Surrogate-model predictions

* hafnon (HfSiO4), Be on Hf's site next to La on Hf's site: surrogate HSE06 fixed-charge binding energy (q = -2) 0.49 eV
* 4H-SiC, O_Si substitution paired with a Ti_Si substitution: surrogate HSE06 energy gain upon O_Si(+1) + Ti_Si(0) → O_Si–Ti_Si(+1) 0.53 eV
* fluorite CaF2, single Be atom replacing Ca as a nearest neighbour of the F monovacancy: ML-predicted HSE06 binding energy with the Fermi level at the conduction band's bottom -0.03 eV
* diamond, As at a site normally held by C with the W_C substitutional defect as its nearest neighbour: surrogate HSE06 charge-conserving binding energy for As_C(+1) + W_C(-1) → As_C–W_C(0) 2.31 eV
* MgO in Fm-3m, complex of a N_O substitution and sulfur at an oxygen site: ML-HSE06 stabilization energy of the pair in N_O(-1) + S_O(0) → N_O–S_O(-1) 0.02 eV
* zinc-blende SiGe, B at a site normally held by Ge in the first coordination shell of Ru at a site normally held by Si, an ordered alloy: ML-estimated HSE06 equilibrium binding energy at the valence band's top 0.69 eV
* cubic Sc2O3 in Ia-3, 1NN complex of Mo occupying one Sc site with Ca substituting for Sc: ML-estimated HSE06 association energy for Ca_Sc(-1) + Mo_Sc(-1) → Ca_Sc–Mo_Sc(-2) -0.15 eV
* monoclinic ZrO2, Fe in place of one Zr atom next to an extra, interstitial O atom: estimated HSE06 binding energy for Fe_Zr(-2) + O_i(-2) → Fe_Zr–O_i(-4) -0.43 eV
* bixbyite In2O3, Nb at a site normally held by In directly beside substitutional Nb on the In site: ML-HSE06 pair binding energy (Nb_In(+2) + Nb_In(+2) → Nb_In–Nb_In(+4)) -1.1 eV
* C-type Y2O3, nearest-neighbour configuration of Sn substituting for Y and the K_i defect: surrogate HSE06 binding energy (positive if they attract) (Sn_Y(-2) + K_i(0) → Sn_Y–K_i(-2)) 1.29 eV
* A-type La2O3, N on O's site next to Se on O's site: ML-estimated HSE06 binding energy of the +3 complex 1.4 eV
* α-Al2O3, Sn on Al's site next to interstitial H: ML-HSE06 stabilization energy of the pair in Sn_Al(0) + H_i(-1) → Sn_Al–H_i(-1) 1.2 eV
* bulk 2H-WS2, Nb on W's site next to Ti on W's site: ML-HSE06 fixed-charge binding energy for Nb_W(-1) + Ti_W(-1) → Nb_W–Ti_W(-2) -0.58 eV
* 2H-WSe2 in P63/mmc, nearest-neighbour pair of the Mn-on-W substitution and Ti on the W sublattice: ML-HSE06 binding energy (positive if they attract) (Mn_W(0) + Ti_W(-1) → Mn_W–Ti_W(-1)) 0.66 eV
* 2H-MoS2, complex of a hafnium atom occupying a molybdenum site and magnesium at a molybdenum site: ML-HSE06 energy lowering upon pairing, Hf_Mo(0) + Mg_Mo(0) → Hf_Mo–Mg_Mo(0) 0.79 eV
* zinc-blende ZnSe, nearest-neighbour pair of the Zn monovacancy and an extra Na atom between lattice sites: ML-HSE06 binding energy (positive if they attract) (v_Zn(0) + Na_i(+1) → v_Zn–Na_i(+1)) 0.47 eV
* alpha-quartz SiO2, Ag_Si substitutional defect and substitutional Sb on the Si site on neighbouring sites: ML-estimated HSE06 binding energy of the +1 complex 0.72 eV
* rutile SnO2, magnesium substituting for tin beside a fluorine atom occupying an oxygen site: ML-estimated HSE06 pair binding energy (F_O(+1) + Mg_Sn(-1) → F_O–Mg_Sn(0)) 1.17 eV
* ZrSiO4 in I41/amd, nearest-neighbour configuration of C occupying one O site and interstitial K: ML-predicted HSE06 fixed-charge binding energy for C_O(-2) + K_i(+1) → C_O–K_i(-1) 1.42 eV
* orthorhombic Si2N2O, substitutional K on the Si sublattice beside C at a N site: ML-predicted HSE06 complex binding energy for total charge -3 -0.43 eV
* InGaZnO4 in P2/m, B on Ga's site next to Ca on In's site, an ordered alloy: ML-HSE06 binding energy (positive if they attract) (Fermi level at the conduction band's bottom) 0.17 eV
* c-Si, Bi on Si's site next to Pd on Si's site: ML-estimated HSE06 neutral complex dissociation energy 0.82 eV
* germanium, bismuth in place of one germanium atom paired with substitutional niobium on the germanium sublattice: ML-HSE06 association energy for Bi_Ge(+1) + Nb_Ge(-1) → Bi_Ge–Nb_Ge(0) 0.73 eV
* beta-Ga2O3 in C2/m, extra Ni atom between lattice sites next to a single Ge atom replacing Ga: ML-estimated HSE06 energy released by the reaction Ge_Ga(+1) + Ni_i(0) → Ge_Ga–Ni_i(+1) 0.1 eV
* baddeleyite-type HfO2, substitutional N on the O sublattice beside a Fe_Hf substitution: ML-HSE06 binding energy of the neutral pair 1.63 eV
* wurtzite GaN, complex of copper on the gallium site and lithium on the gallium site: ML-estimated HSE06 complex binding energy for total charge -3 -0.55 eV
* β-Si3N4, Cd on the Si sublattice paired with substitutional Al on the Si site at nearest-neighbour distance: estimated HSE06 energy released by the reaction Al_Si(0) + Cd_Si(0) → Al_Si–Cd_Si(0) 0.41 eV
* zinc-blende BAs, Hf substituting for B and a single N interstitial side by side: ML-HSE06 binding energy (positive if they attract) (Hf_B(+1) + N_i(0) → Hf_B–N_i(+1)) 0.51 eV
* wurtzite ZnO, V_Zn vacancy beside O substituting for Zn: ML-predicted HSE06 binding energy (attraction positive) for O_Zn(+2) + v_Zn(-1) → O_Zn–v_Zn(+1) 1.98 eV
* h-BN in P63/mmc, complex of Nb on the B site and a Mn atom at an interstitial site: surrogate HSE06 neutral binding energy 2.62 eV
* Hf0.5Zr0.5O2 in hafnia's polar orthorhombic form, with Hf and Zr in alternate (001) planes, V_Hf vacancy beside Na substituting for Zr: ML-estimated HSE06 Fermi-level-dependent binding energy at mid-gap -1.26 eV
* zinc-blende ZnTe, B_Zn-Se_Te pair: estimated HSE06 binding energy of the complex formed via B_Zn(-1) + Se_Te(0) → B_Zn–Se_Te(-1) 0.21 eV